Surrogate-model predictions for materials that may not exist.

Crystal  Symmetry  Case  Functional  Remark  Result
VRh₃ contact on gallium phosphide (110)  -  -  ML-DFT-r2SCAN  -  interface energy 0.17 J/m²
monoclinic LiY₃Ge₃  C2/m  -  ML-DFT-r2SCAN  -  shear modulus 53 GPa
orthorhombic RbLiY₂PCl₁₃  Cmmm  -  ML-r²SCAN+rVV10  -  mean electron mass 2.15 m_e
trigonal ordered Na₀.₅Li₀.₅TaS₂  P-3m1  tantalum-site vacancy (V_Ta), in the growth that favours it most  ML-r²SCAN+rVV10 with HSE06 band edges  further charges may be stable  formation energy with Fermi level in mid gap 2.19 eV
hexagonal Al  P6₃/mmc  single vanadium impurity atom  ML-DFT-r2SCAN  -  heat of solution from its element -0.62 eV
rhombohedral Ba₁₆TcPd₃O₂₄  R-3c  -  ML-DFT-r2SCAN  -  bulk modulus 84 GPa
zinc oxide–Ga₀.₈₇₅Al₀.₁₂₅N heterointerface grown on ZnO(0001)  -  -  ML-HSE06 + spin-orbit coupling  this method failed a lab check  hole barrier from the first layer into the second 0.10 eV
orthorhombic ordered Rb₃I₀.₅Cl₀.₅O  Cccm  thulium-on-rubidium substitution (Tm_Rb)  ML-DD-RSH-CAM  further charges may be stable; 4f levels left out  transition level above valence band (+1/0) 3.31 eV
ZrPd6Ca  P4/mmm  (113) surface  ML-DFT-r2SCAN  -  work function 4.01 eV
monoclinic Zr₃Fe₅Al  C2/m  -  ML-DFT-PBEsol  -  shear modulus 73 GPa
Mo₃Ta/a-HfO₂ interface  -  -  ML-DFT-r2SCAN  a learned potential made the glass  unrelaxed work of separation 2.88 J/m²
amorphous Sr41Al36Si19Mg4 oxide  -  -  an ML model of a learned potential  -  density 3.51 g/cm³
Be3MoN4  Cm  Be migration by the interstitial mechanism, charge: 2, path: the easiest  ML-r²SCAN on a learned potential's paths  -  migration barrier 0.76 eV
rhombohedral Ca₃MgSc₃S₈  R-3m  -  ML-DFT-r2SCAN  -  energy of formation -2.20 eV/atom
amorphous Se₀.₆₇Ga₀.₂₉Ge₀.₀₄  -  -  ML-r²SCAN+rVV10  a learned potential made the glass  formation energy -0.43 eV/atom
AgTaO3/LaGa0.5In0.5O3 on SrHf0.75Ti0.25O3(001)  -  -  an ML model of a dielectric-dependent hybrid + spin-orbit coupling  this method failed a lab check  hole barrier from the first layer into the second 0.67 eV
sodium antimonate–CaSn₀.₅Hf₀.₅O₃ heterointerface grown on SrTiO₃(001)  -  -  an ML model of a dielectric-dependent hybrid + spin-orbit coupling  this method failed a lab check  hole barrier from the first layer into the second -0.26 eV
ZnSiO3  C2/c  (311) surface  an ML model of the study of adsorption in HSE06+D4 (starting from r²SCAN's structures)  -  adsorption energy of H2O by HSE06+D4 -1.24 eV
orthorhombic BaCd  Cmcm  neutral barium-site vacancy (V_Ba), Ba-rich  ML-DFT-r2SCAN  -  defect formation energy 1.72 eV
orthorhombic Hf₂Rh₃Si₅ (010)  Ibam  -  ML-DFT-r2SCAN  -  work function 4.40 eV
amorphous Hf50Ta21Nb21Al8 oxide  -  -  ML-r²SCAN with HSE06's shift  a learned potential made the glass; this method failed a lab check  estimated Tauc gap 4.45 eV
gallium(010)–1L-MoS₂ interface  -  -  ML-r²SCAN+rVV10 with HSE06 band edges  this method failed a lab check  electron barrier 0.53 eV
La2NiIrO6  P-1  -  ML-r²SCAN+U  -  mean electron mass 4.4 m_e
amorphous Te₀.₅₂Ge₀.₃₄Si₀.₁₄  -  -  ML-r²SCAN with HSE06's shift  a learned potential made the glass; this method failed a lab check  estimated Tauc gap 0.60 eV
R-3m KLuS2(10-14) on R-3c NdAlO3(10-14)  -  -  ML-r²SCAN+rVV10 with HSE06 band edges  4f levels left out  valence offset (film less substrate) 2.23 eV
orthorhombic Cu₂Ru  Immm  -  ML-DFT-r2SCAN  -  bulk modulus 206 GPa
cubic Cu₃Ti₄AmO₁₂  Im-3  -  ML-DFT-HSE06  -  estimated band gap 0.10 eV
Ga₀.₀₆₂₅In₀.₉₃₇₅As–In₀.₉₃₇₅Ga₀.₀₆₂₅As₀.₅₆₂₅P₀.₄₃₇₅ heterointerface grown on GaAs₀.₃₁₂₅Sb₀.₆₈₇₅(001)  -  -  ML-HSE06 + spin-orbit coupling  this method failed a lab check  hole barrier from the first layer into the second 0.22 eV
monoclinic ordered NaTlSe₁.₅S₀.₅  C2  -  ML-r²SCAN+rVV10  -  estimated band gap 1.17 eV
monoclinic LaZrF₇ (001)  P2₁  -  ML-r²SCAN+rVV10  -  ionization energy 10.26 eV
amorphous As70W30 oxide  -  -  ML-r²SCAN with HSE06's shift  a learned potential made the glass; this method failed a lab check  estimated Tauc gap 4.03 eV
molybdenum(110)/indium oxide (11−20) (corundum type) interface  -  -  ML-r²SCAN+rVV10  this method failed a lab check  work of separation 3.19 J/m²